# A fitted model's guesses for materials that may not exist (not simulated directly)

When orthorhombic YW3B7 [Pnma] is calculated with ML-r2SCAN, the shear modulus is 214 GPa.
When the orthorhombic Sn6W5Rh (0 0 1) surface [Immm] is calculated with ML-r2SCAN, the surface energy is 0.67 J/m2.
When alumina(01-12) [R-3c] on tantalum tetratelluride (100) [P4/mcc] is calculated with ML-r2SCAN+rVV10 (remark: this method failed a lab check), the work of separation is 0.33 J/m².
When a single Si ↔ Pt site swap in tetragonal ZrPt5Si [P4/mmm] (charge: 0) is calculated with ML-r2SCAN, the energy to exchange two nearby atoms is 3.08 eV.
We ran ML-r2SCAN+rVV10 with HSE06 band edges on ruthenium diphosphide (010) [Pnnm] grown on boron arsenide (110) [F-43m] and found that its valence offset (film less substrate) is -0.88 eV.
We ran ML-r2SCAN on Ca3Si5O13 [P21] (remark: without LO-TO splitting) and found that its top optical phonon is 1151 cm-1.
We ran ML-r2SCAN+rVV10 with HSE06 band edges on single-layer germanium selenide contacted by ruthenium(10-11) (remark: this method failed a lab check) and found that its electron barrier is 0.75 eV.
When monoclinic Cs2ScZn2BiTe6 [P21] is calculated with ML-r2SCAN, the electronic permittivity by r2SCAN is 7.31.
When the (011) surface of LaIn2 [Imma] is calculated with ML-r2SCAN, the surface energy is 0.79 J/m2.
When the hexagonal ZrBi6P6 (0001) surface [P6/mmm] is calculated with ML-RPBE, the adsorption energy of H by RPBE is 0.20 eV.
When monoclinic Rb3Y2(AsS4)3 [C2] is calculated with ML-r2SCAN, the electronic permittivity by r2SCAN is 4.33.
We ran ML-r2SCAN+rVV10 on a-Ga0.49Mg0.39In0.12O1.3 (remark: a learned potential made the glass) and found that its Young's modulus is 117 GPa.
We ran ML-r2SCAN+rVV10 on monoclinic C6H3Ag2N3O7 [P21] and found that its mean electron mass is 6.1 m_e.
We ran an ML model of a learned potential on amorphous Si66Ta34 oxide and found that its density is 3.81 g/cm³.
When Ba3P2Se8 [P-3] is calculated with ML-HSE06, the electronic permittivity is 5.55.
When SrMg(100) [Pm-3m] on aluminum antimonide (110) [F-43m] is calculated with ML-r2SCAN+rVV10 (remark: this method failed a lab check), the work of separation is 1.39 J/m².
When sodium tantalate/yttrium scandate, strained to La0.5Bi0.5Al0.5Sc0.5O3 (001) is calculated with an ML model of a dielectric-dependent hybrid + spin-orbit coupling (remark: this method failed a lab check), the hole barrier from the first layer into the second is -0.28 eV.
We ran ML-r2SCAN+rVV10 with HSE06 band edges on the Ti2AlN(0001) [P63/mmc]/carbon(111) [Fd-3m] contact, fit 4 (remark: this method failed a lab check) and found that its electron barrier is 4.27 eV.
When a-Si0.75Zr0.15Ca0.1O1.9 is calculated with ML-r2SCAN+rVV10 (remark: a learned potential made the glass), the density is 2.75 g/cm³.
We ran ML-r2SCAN on the tetragonal Pd3Rh3Mg2 (1 0 4) surface [P4/mmm] and found that its surface energy is 1.63 J/m2.
When orthorhombic Ca3Y2Sb4 [P212121] is calculated with ML-r2SCAN, the hole mass is 0.305 m_e.
When amorphous strontium silicon tantalum oxynitride (Sr0.47Si0.44Ta0.09O0.995N0.387) is calculated with ML-r2SCAN (remark: a learned potential made the glass), the formation energy is -2.59 eV/atom.
We ran ML-r2SCAN+D3 on a-Se0.82Ga0.11Si0.07 (remark: a learned potential made the glass) and found that its predicted gap without tail states is 1.47 eV.
When trigonal Co2Si [P-3m1] is calculated with ML-r2SCAN, the mean linear thermal expansion at 300 K is 10.4 ppm/K.
We ran ML-r2SCAN with HSE06 band edges on Ga2AsSb(110) with a scandium monogermanide overlayer (remark: this method failed a lab check) and found that its electron barrier is 0.00 eV.
When monoclinic K2In2Te3 [C2/m] is calculated with ML-DD-RSH-CAM with spin-orbit coupling, the predicted band gap is 1.81 eV.
When amorphous Ga82In9Sn9 oxide is calculated with ML-r2SCAN+rVV10 (remark: a learned potential made the glass), the Young's modulus is 122 GPa.
We ran ML-HSE06 on tetragonal Ru2AuGaTe4 [I-42m] and found that its predicted band gap is 0.13 eV.
When a rhodium(111)/tantalum disilicide (0001) stack is calculated with ML-r2SCAN+rVV10 (remark: this method failed a lab check), the work of separation is 5.59 J/m².
When monoclinic Ta17Rh5 [P2/m] is calculated with ML-PBEsol, the shear modulus is 96 GPa.
When a ruthenium(0001)/yttrium tantalate (−111) stack is calculated with ML-r2SCAN+rVV10 with HSE06 band edges, the electron barrier is 1.98 eV.
When triclinic C16H23N3O6 [P1] is calculated with ML-r2SCAN+rVV10, the hole mass is 10.3 m_e.